Q: What does ML-r2SCAN+rVV10 give for MgIr₂O₈ (space group P1)?
A: The conduction-band effective mass is 4 mₑ.

Q: What does ML-r²SCAN give for Li₄BiGaO₆ (space group P-1)?
A: The conduction-band effective mass is 0.6 mₑ.

Q: What does ML-r2SCAN+rVV10 give for C14H12ClAsO2S (space group P-1)?
A: The conduction-band effective mass is 6 mₑ.

Task: estimate the ML-r2SCAN+U result for Cs₂NpBr₄F₂ (space group C2/m).
Answer: conduction-band effective mass 29 mₑ

Task: estimate the ML-r2SCAN+rVV10 result for K₃Li₂Tl₃Ag₄Cl₁₂ (space group P-1).
Answer: conduction-band effective mass 0.9 mₑ

Q: What does ML-r2SCAN, over all directions give for In₃GeBi₅Te₁₃ (space group P1)?
A: The conduction-band effective mass is 0.4 mₑ.

Q: What does ML-r²SCAN give for Pr₉GaIr₃O₂₂ (space group R-3m)?
A: The conduction-band effective mass is 9 mₑ.

Q: What does ML-r2SCAN+rVV10 give for CsKCr₂Cl₄ (space group P1)?
A: The conduction-band effective mass is 7 mₑ.

Q: What does ML-r²SCAN give for MgV2O6 (space group Pmmm)?
A: The conduction-band effective mass is 2.6 mₑ.

Task: estimate the ML-r2SCAN+U result for MgFe₈O₁₆ (space group P1).
Answer: conduction-band effective mass 5 mₑ

Task: estimate the ML-r²SCAN result for anhydrous potassium alum (space group P4₂/m).
Answer: conduction-band effective mass 0.6 mₑ

Task: estimate the ML-r2SCAN+U result for Rb₂CeAu₂O₆ (space group R-3m).
Answer: conduction-band effective mass 18 mₑ

Q: What does ML-r2SCAN+rVV10 give for Rb₄Y₃US₈ (space group R-3m)?
A: The conduction-band effective mass is 0.5 mₑ.

Task: estimate the ML-r2SCAN+rVV10 result for Sr14Sn3P12 (space group R3).
Answer: conduction-band effective mass 2.3 mₑ

Task: estimate the ML-r²SCAN result for Ba₂PdGeO₆ (space group P2₁/c).
Answer: conduction-band effective mass 2.1 mₑ

Task: estimate the ML-r2SCAN+rVV10 result for Sb₂S₂Se (space group P2₁/m).
Answer: conduction-band effective mass 0.4 mₑ

Q: What does ML-r2SCAN+rVV10 give for Cs₂Mg₂BiSb (space group P4mm)?
A: The conduction-band effective mass is 0.21 mₑ.

Task: estimate the ML-r2SCAN+rVV10 result for KSr2Cd2Sb3 (space group Pnma).
Answer: conduction-band effective mass 0.23 mₑ

Task: estimate the ML-r2SCAN+rVV10 result for C₆H₆N₂O₂S (space group P2₁/c).
Answer: conduction-band effective mass 6 mₑ

Task: estimate the ML-r²SCAN result for Tl₄HfS₅ (space group I4/m).
Answer: conduction-band effective mass 0.4 mₑ

Task: estimate the ML-r²SCAN result for ZnTiBr₆ (space group P-31c).
Answer: conduction-band effective mass 5 mₑ

Q: What does ML-r²SCAN give for CdHgS₂ (space group Pmc2₁)?
A: The conduction-band effective mass is 0.10 mₑ.

Task: estimate the ML-r2SCAN+U result for CuMg₂TeO₆ (space group Pnnm).
Answer: conduction-band effective mass 13 mₑ

Task: estimate the ML-r²SCAN result for BaBi₂SnS₆ (space group P2₁).
Answer: conduction-band effective mass 0.7 mₑ

Task: estimate the ML-r²SCAN result for NaScCl₄ (space group Cmmm).
Answer: conduction-band effective mass 2.7 mₑ

Q: What does ML-r2SCAN+rVV10 give for Ba₂LaScAl₂Te₈ (space group C2)?
A: The conduction-band effective mass is 0.7 mₑ.

Q: What does ML-r²SCAN give for Sc₃InN₄ (space group Cm)?
A: The conduction-band effective mass is 0.5 mₑ.

Q: What does ML-r²SCAN give for Pb₂CdPuO₆ (space group C2/m)?
A: The conduction-band effective mass is 12 mₑ.

Q: What does ML-r²SCAN give for Sm₃ReO₈ (space group P2₁/c)?
A: The conduction-band effective mass is 3 mₑ.

Q: What does ML-r2SCAN+rVV10 give for AgInZrSe₃ (space group P2₁/m)?
A: The conduction-band effective mass is 0.7 mₑ.

Task: estimate the ML-r²SCAN result for CuZn₂MoO₆ (space group P2₁/c).
Answer: conduction-band effective mass 4 mₑ

Task: estimate the ML-r²SCAN result for Li6Sn2O7 (space group P-1).
Answer: conduction-band effective mass 0.5 mₑ